Calculated results with some random noise added

compound, symmetry, system, theory, remark, result
ZrO2, P21/c, "Ru migration by the interstitial mechanism, monoclinic, charge +1, unpaired electrons: 1", approximate r2SCAN, -, diffusion barrier (within the (1 0 0) plane) 3.53 eV
zinc-blende ZnTe, -, "interstitial N atoms in the 0 charge state, unpaired electrons: 1", approximate r2SCAN, "The search reached its limit of time before it had tried every likely hop, so a lower path is likelier than usual", hopping barrier for long-range diffusion (in all three dimensions) 0.93 eV